Q: What does ML-r²SCAN give for CaMgPd₂Sn₄ (space group Amm2, #38)?
A: The elastic constant (C12) is 67 GPa.